amorphous SiSrOx (Si:Sr = 62:38) | ML-r2SCAN meta-GGA (remark: a learned potential made the glass) | formation energy -3.09 eV/atom
Si64C (Cmm2, #35) | ML-DFT (PBEsol) | bulk modulus 92 GPa
LaBi7Ti16O44 (P1, #1), (1-10) surface plane, from the bulk band edges | ML-HSE06 hybrid DFT | ionization potential 7.27 eV
KLaGeSe4 (P21), neutral Se vacancy, Se-rich | ML-r2SCAN+rVV10 | defect formation energy 1.59 eV
a-HfSiO4/IrRe interface | ML-r2SCAN meta-GGA (remark: a learned potential made the glass) | unrelaxed work of separation 1.16 J/m²
P63/mmc AuSn(10-10) on C2/c ZnSiO3(110), fit 3 | ML-r2SCAN+rVV10 with HSE06 band edges (remark: this method failed a lab check) | electron barrier 1.64 eV
KYMo2O8 (P-3m1), (0001) surface | ML-r2SCAN meta-GGA | surface energy 0.25 J/m²
Li4MnSi2O7 (Cc, #9), (110) surface plane, from the bulk band edges | ML-HSE06 hybrid DFT | ionization potential 5.44 eV
a-Sr0.8Ti0.2O1.2 on GaN | ML-r2SCAN with hybrid band edges (remark: a learned potential made the glass; this method failed a lab check) | electron barrier 1.54 eV
monolayer MoSe2 on Cd(0001) | ML-r2SCAN+rVV10 | unrelaxed work of separation 0.47 J/m²
Mn2Tl4IBrCl6 (P-1) | ML-r2SCAN+U+rVV10 | mean electron mass 0.69 electron masses
amorphous Ag–Te–Se (23 at.% Ag, 31 at.% Te and 46 at.% Se) | ML-r2SCAN with HSE06's shift (remark: a learned potential made the glass; this method failed a lab check) | predicted Tauc gap 0.48 eV
Sc3Sb2Au2S6 (P2_1, #4) | ML-HSE06 hybrid DFT | predicted band gap 0.11 eV
AgZnPS4 (I-4, #82) | ML-DFT (PBEsol) | bulk modulus 41.4 GPa
KNa3Cu2As2 (Pm, #6), neutral missing Na atom, Na-rich regime | ML-r2SCAN+rVV10 | defect formation energy 1.27 eV
AuAg (Pm-3m, #221), diffusion of interstitial Ag, path: the easiest | ML-r2SCAN on a learned potential's paths | migration barrier 0.03 eV